Machine-learning estimates for known or invented materials:

| crystal | symmetry | case | functional | median heat-carrier speed [km s⁻¹] |
|---|---|---|---|---|
| Mg4TeSe2O | No. 2 | at a temperature of 300 K | ML-r²SCAN+rVV10 | 2.33 |
| Na4YCo3C4O16 | P21/c | at 300 K | ML-r²SCAN+U | 2.95 |
| Li3AlAs2 | Ibam | at 300 K | ML-r2SCAN | 2.78 |
| NaCu(SO4)F | C2/c | at 300 K | ML-r2SCAN | 2.31 |
| bismuth actinium sulfide (Bi3AcS6) | No. 11 | at a temperature of 300 K | ML-r²SCAN+rVV10 | 1.54 |
| aluminum vanadium titanium oxide (AlVTiO6) | No. 102 | at a temperature of 300 K | ML-r²SCAN+U | 4.21 |
| Cd(NH2)Br | No. 51 | at a temperature of 300 K | ML-r²SCAN+rVV10 | 1.80 |
| hafnium tin oxide (HfSnO4) | No. 1 | at a temperature of 300 K | ML-r2SCAN | 3.04 |